Surrogate-model predictions

surrogate r2SCAN+rVV10 run on InTe (111) [Fm3̄m] deposited on Tc (101̄0) [P6₃/mmc] finished: interface separation energy = 2.2 J m⁻²